1. HfSe₃(001) covered by LaOCl(001): ML-r²SCAN+rVV10 with HSE06 band edges ΔE_v (LaOCl relative to HfSe₃) -2.14 eV
2. P4/nmm AgLaOS(001) on I-42m Cu2CdSnS4(001): ML-r²SCAN+rVV10 with HSE06 band edges ΔE_v (AgLaOS relative to Cu₂CdSnS₄) 0.19 eV
3. La₂SiO₅(101̄) covered by KGa₃(112): ML-r²SCAN+rVV10 with HSE06 band edges ΔE_v (KGa₃ relative to La₂SiO₅) 3.91 eV
4. NiTiO₃(101̄1) covered by NaF(100): ML-r²SCAN+rVV10 with HSE06 band edges ΔE_v (NaF relative to NiTiO₃) -2.59 eV
5. SrTiO₃(110) covered by BaCu₂Se₂(101): ML-r²SCAN+rVV10 with HSE06 band edges ΔE_v (BaCu₂Se₂ relative to SrTiO₃) 2.70 eV
6. t-HfO₂(101) covered by Zr₃GeO₈(001): ML-r²SCAN+rVV10 with HSE06 band edges ΔE_v (Zr₃GeO₈ relative to HfO₂) -0.32 eV
7. ScAl₃N₄(010) [wurtzite (11-20)] covered by Ag₂ZnSiS₄(010): ML-r²SCAN+rVV10 with HSE06 band edges ΔE_v (Ag₂ZnSiS₄ relative to ScAl₃N₄) 0.65 eV
8. Ba₃In₂O₆(001) covered by ZnTiO₃(101̄4): ML-r²SCAN+rVV10 with HSE06 band edges ΔE_v (ZnTiO₃ relative to Ba₃In₂O₆) -1.37 eV
9. P-3m1 SnSe2(0001) on F-43m BP(110): ML-r²SCAN+rVV10 with HSE06 band edges ΔE_v (SnSe₂ relative to BP) -0.18 eV
10. TiO₂(101) (P4₂/mnm) covered by CaO₂(001): ML-r²SCAN+rVV10 with HSE06 band edges ΔE_v (CaO₂ relative to TiO₂) 0.75 eV
11. Si(111) covered by CdSnP₂(110): ML-r²SCAN+rVV10 with HSE06 band edges ΔE_v (CdSnP₂ relative to Si) -0.33 eV
12. TiO₂(101) (I4₁/amd) covered by AlGa₃N₄(010) [wurtzite (11-20)]: ML-r²SCAN+rVV10 with HSE06 band edges ΔE_v (AlGa₃N₄ relative to TiO₂) 1.86 eV